Estimates, from a fitted model

For each compound: ML-estimated bulk modulus [GPa]; ML-estimated Young's modulus [GPa]; ML-estimated isotropic shear modulus [GPa]; ML-estimated volume per atom V₀ [Å³]; ML-estimated thermal conductivity [W/(cm K)]
SnAs2O7 is 66 106 42.2 13.6 0.083
HoAs5 (space group P21/m) is 61 83 34.2 22 0.0216
LaCoIn2 is 70 74 27.4 23 0.088
EuCoBi2 is 54 69 27.1 25 0.072
Ca5MnN5 is 90 113 44.7 16.2 0.0383
SiSnGe2 is 72 100 42.6 24 0.096
BH4B3 is 10 18.2 7.7 10.1 0.101
Ga2Mo3N is 220 258 98 13.5 0.093
KGe10 is 51 76 30.9 22 0.120
In3Fe5O12 is 180 182 67 11.5 0.083
Se8O is 15 23.5 9.1 27 0.0099
Sr3ZrMn3Mo2O17 is 100 114 44.5 12.9 0.0174
MgC6 is 140 283 119 9.1 0.73
Hf2Sm2O7 is 180 235 94 13.5 0.0196
Zr2.42Ni2Sn0.58 is 140 146 53 17.6 0.119
BAgS2 is 79 62 22.8 16.6 0.0151
K2SrF4 is 39 47.9 18.9 18.7 0.0268
SnGaSb2 is 53 66 26.0 30 0.056
Ce2Al2PGe is 77 113 44.9 23 0.0173
CaAl3.6Fe0.4O7 is 130 137 52 12.4 0.0420
TiB12 is 230 460 198 7.5 0.481
K2SBr6 is 16 19.8 7.8 31 0.0071
MoH2S2 is 25 39.8 15.9 15.5 0.0490
COV2 is 240 306 124 9.5 0.198
Na0.048Li0.032Ni1.01O2 is 90 114 44.9 10.6 0.129
ScVGa4O10 is 160 173 62 11.2 0.0327
Al3H9C2O12 is 40 76 30.4 9.0 0.0286
CoCl2O10 (space group P42mc) is 15 23.2 9.1 15.3 0.0237
Na2PdSe1.6O0.4 is 38 42.0 16.5 21 0.0136
Sc3AlO5.8S0.2 is 180 229 87 11.4 0.067
SrGa2Bi2O7 is 67 76 28.4 16.1 0.0144
CsSb4Te6 is 28 38.5 15.0 35 0.0066